Calculated results with some random noise added

4H-SiC, nearest-neighbour configuration of the C_i defect and Si at a site normally held by C by approximate HSE06 (remark: Si_C–C_i(+2) has rearranged away from the named sites) → binding energy (positive if they attract) (Si_C(0) + C_i(+2) → Si_C–C_i(+2)) 3.44 eV